# Machine-learning estimates for possibly hypothetical materials

* Ge3 Si4 Sr1(10-11) surface [R-3m]: ML-vdW-DF3-opt2 surface energy γ 1.0 J m-2
* AlGaAs (Al content 68.75%)–Ge heterointerface on a (001) Si0.75Ge0.25 substrate: ML-HSE06+SOC (remark: this method failed a lab check) ΔE_v (Al0.6875Ga0.3125As relative to Ge) -1.0 eV
* K7Eu7AmAgO16 [P63/mmc]: ML-hybrid DFT (HSE06) predicted band gap 2.1 eV
* Fm-3m Cs2SnCl6(111) deposited on P4/nmm LaOBr(001): ML-r2SCAN+rVV10 (remark: this method failed a lab check) ideal work of separation 0.2 J m-2
* Ag5 In1 O1 [P4/mmm], O vacancy (V_O) diffusion, path: the easiest: ML-r2SCAN on a learned potential's paths migration barrier 1.7 eV
* Fe1 Hf1 S1 [Pnma], Fe_Hf–Hf_Fe double antisite, charge: 0: ML-DFT (r2SCAN) total energy change on exchanging the positions of two nearby atoms 3.5 eV
* CaAuZnAl2 [Imm2]: ML-DFT (r2SCAN) elastic shear modulus 32 GPa
* La3Ni4Sn2Ge2 [Immm]: ML-DFT (r2SCAN) intrinsic resistivity at 300 K 75 μΩ-cm
* Pt4 Ti3 [R-3], Pt_Ti–Ti_Pt double antisite, charge: 0: ML-DFT (r2SCAN) total energy change on exchanging the positions of two nearby atoms 1.3 eV
* monoclinic Li2Co(SO4)2: ML-r2SCAN and HSE06 clamped-ion dielectric permittivity ε(∞) 2.5
* Ag3 Au1 Mn2 Se16 Ti6 [Cm]: ML-DFT (r2SCAN) predicted band gap 0.0 eV
* CuAu2TaS4 [P-42m], (100) surface: ML-DFT (r2SCAN) surface energy γ 0.4 J m-2
* amorphous In0.42Zn0.39Si0.13Hf0.06Ox: ML-r2SCAN+rVV10 (remark: a learned potential made the glass) density ρ 6.1 g/cm3
* Ag2 Au1 Sr3 [P-3m1]: ML-DFT (r2SCAN) bulk modulus B_0 35 GPa
* As1 Bi1 Cu2 Rb4 [P21], temperature: 300: ML-r2SCAN+rVV10 direction-averaged phonon thermal conductivity of the isotopically pure crystal at 300 K from the Boltzmann transport equation with r2SCAN 0.4 W/m·K
* Na6Li4Co2O9 [C2], F on O's site: ML-hybrid DFT (HSE06) (remark: further charges may be stable) transition level ε(+1/0) measured from the VBM 1.3 eV
* LuSn on top of a-Al2O3: ML-DFT (r2SCAN) (remark: a learned potential made the glass; this method failed a lab check) effective work function 3.5 eV
* TiPt8/c-BN(001): ML-r2SCAN with HSE06 band edges (remark: this method failed a lab check) electron Schottky barrier 3.5 eV
* Ag4 P3 Te8 Y1 [R-3m]: ML-DFT (r2SCAN) elastic shear modulus 21 GPa
* Ru5 Sc2 Si2 Ta4 Zr4 [P4/mbm]: ML-DFT (r2SCAN) plasma frequency ω_p 2.4 eV
* film of I4/mmm Sr4As2O(001) on Pbam Ca2SnO4(101): ML-r2SCAN+rVV10 with HSE06 band edges ΔE_v (Sr4As2O relative to Ca2SnO4) 3.1 eV
* Mn5Ga2Ge [I4/mmm]: ML-DFT (PBEsol) elastic shear modulus 92 GPa
* NbPd3/InAs(100): ML-r2SCAN with HSE06 band edges (remark: this method failed a lab check) electron Schottky barrier -0.3 eV
* TiAl/6H-SiC(000-1): ML-r2SCAN with HSE06 band edges (remark: this method failed a lab check) electron Schottky barrier 0.6 eV